{"compound": "orthorhombic RbSrPS4", "space_group": "Pnma", "system": "(011)-oriented surface, from the bulk band edges", "method": "ML-r2SCAN+rVV10", "ionization potential [eV]": 4.92}
{"compound": "Zr3N", "space_group": "Im-3", "method": "ML-r2SCAN meta-GGA", "formation energy [eV/atom]": -0.99}
{"compound": "orthorhombic Nd3Cu4Sb2Ge2", "space_group": "Immm", "method": "ML-DFT (PBEsol)", "resistivity at 300 K [μΩ cm]": 28.5}
{"compound": "monoclinic Zr3TiTe4S16", "space_group": "P2/m", "method": "ML-HSE06 hybrid DFT", "predicted band gap [eV]": 1.10}
{"compound": "monoclinic NaLa2(SeO4)2F3", "space_group": "C2/c", "system": "at 300 K", "method": "ML-r2SCAN meta-GGA", "isotopically pure lattice thermal conductivity [W/(m K)]": 1.50}
{"compound": "monoclinic Hg2Co2O5 (mercury cobalt oxide)", "space_group": "Cc", "method": "ML-r2SCAN meta-GGA", "bulk modulus [GPa]": 69}
{"compound": "2H β-CuSCN", "system": "Si_N defect", "method": "ML-r2SCAN with HSE06 band edges", "remark": "further charges may be stable", "transition level above valence band (+1/0) [eV]": 0.49}
{"compound": "InP (110)/Ge (110), coincidence cell 2", "method": "ML-r2SCAN+rVV10", "remark": "this method failed a lab check", "work of separation [J/m²]": 2.02}
{"compound": "La3BC2O", "space_group": "Cmcm", "system": "(023) surface", "method": "ML-RPBE", "adsorption energy of Cl by RPBE [eV]": -2.80}
{"compound": "CrO2 (110) on a MgAl2Se4 (0001) substrate", "method": "ML-r2SCAN+rVV10 with HSE06 band edges", "remark": "this method failed a lab check", "electron barrier [eV]": 1.84}
{"compound": "Os (0001)/CaCrO4 (100)", "method": "ML-r2SCAN+rVV10", "remark": "this method failed a lab check", "work of separation [J/m²]": 1.25}
{"compound": "triclinic SrB2O(OH)6·2H2O", "space_group": "P-1", "system": "(100)-oriented surface, from the bulk band edges", "method": "ML-r2SCAN+rVV10", "ionization potential [eV]": 6.53}
{"compound": "cubic intermetallic ScLa3Pd12", "space_group": "Im-3m", "method": "ML-r2SCAN meta-GGA", "shear modulus [GPa]": 47.5}
{"compound": "MgFe2Al2B", "space_group": "P4/mmm", "method": "ML-r2SCAN meta-GGA", "formation energy [eV/atom]": -0.09}
{"compound": "tetragonal Pd7SbP2", "space_group": "I4/mmm", "system": "(110)-oriented surface", "method": "ML-r2SCAN meta-GGA", "work function [eV]": 4.74}
{"compound": "amorphous B:H (18 at.% H, ρ = 1.725 g/cm³)", "method": "ML-r2SCAN+rVV10", "remark": "a learned potential made the glass", "formation energy [eV/atom]": 0.17}
{"compound": "tetragonal Ta5Be2As (tantalum beryllium arsenide)", "space_group": "I4/mcm", "method": "ML-r2SCAN meta-GGA", "plasma frequency [eV]": 2.99}
{"compound": "amorphous La–N–O (70 at.% La, 26 at.% N and 4 at.% O, ρ = 2.577 g/cm³)", "method": "ML-r2SCAN+rVV10", "remark": "a learned potential made the glass", "Young's modulus [GPa]": 58}
{"compound": "film of Au3Al on Al2O3", "method": "ML-r2SCAN meta-GGA", "remark": "a learned potential made the glass; this method failed a lab check", "effective work function [eV]": 4.35}
{"compound": "RaAc2Ge3O10", "space_group": "P21/m", "method": "ML-r2SCAN meta-GGA", "remark": "without LO-TO splitting", "highest zone-center phonon [cm-1]": 849}
{"compound": "trigonal Eu2SrDyO6 (europium strontium dysprosium oxide)", "space_group": "P312", "method": "ML-r2SCAN meta-GGA", "remark": "without LO-TO splitting", "highest zone-center phonon [cm-1]": 578}
{"compound": "trigonal CsCu5AuP2 (cesium copper gold phosphide)", "space_group": "P3m1", "method": "ML-r2SCAN meta-GGA", "resistivity at 300 K [μΩ cm]": 21.4}
{"compound": "Tl2PaTaO6", "space_group": "Fm-3m", "system": "Sr on Ta's site, in the growth that favours it most", "method": "ML-r2SCAN with HSE06 band edges", "remark": "further charges may be stable", "formation energy with Fermi level in mid gap [eV]": 1.39}
{"compound": "monoclinic MoSiP2O", "space_group": "P21", "method": "ML-r2SCAN+rVV10", "shear modulus [GPa]": 55}
{"compound": "amorphous TaSrOx (Ta:Sr = 59:41)", "method": "ML-r2SCAN+rVV10", "remark": "a learned potential made the glass", "density [g/cm³]": 6.63}
{"compound": "cubic ZnCdO2 (zinc cadmium oxide)", "space_group": "F-43m", "method": "ML-r2SCAN meta-GGA", "remark": "without LO-TO splitting", "highest zone-center phonon [cm-1]": 475}
{"compound": "monoclinic Sr2Al2Cd8SnPt6", "space_group": "C2", "method": "ML-r2SCAN meta-GGA", "predicted band gap [eV]": 0.00}
{"compound": "rhombohedral LaGe2N3Cl2", "space_group": "R32", "system": "(01-12)-oriented surface", "method": "ML-r2SCAN meta-GGA", "ionization potential [eV]": 5.84}
{"compound": "GdOCl", "space_group": "P4/nmm", "method": "ML-r2SCAN+rVV10", "hole mass [m_e]": 2.08}
{"compound": "Al3Sc (111)/baddeleyite-type HfO2 (001)", "method": "ML-r2SCAN+rVV10 with HSE06 band edges", "electron barrier [eV]": 1.34}
{"compound": "orthorhombic Ac3Y2Mo4N13 (actinium yttrium molybdenum nitride)", "space_group": "Immm", "system": "Ac_N defect", "method": "ML-r2SCAN with HSE06 band edges", "remark": "further charges may be stable", "transition level above valence band (+1/0) [eV]": 1.87}
{"compound": "Ca2In contact to InGaAs2 (110)", "method": "ML-r2SCAN with HSE06 band edges", "remark": "this method failed a lab check", "electron barrier [eV]": -0.19}